Predictions of a model fitted to DFT for known or invented materials.

We ran ML-r²SCAN+rVV10 on K2Sr6As3Rh6Au6 (P-3m1, No. 164) and found that its modulus of elasticity in shear is 22 GPa.
We ran ML-HSE06 hybrid DFT on the (001) surface of Ir2Si2O7 (C2/m) (from the bulk band edges) and found that its ionization energy is 7.1 eV.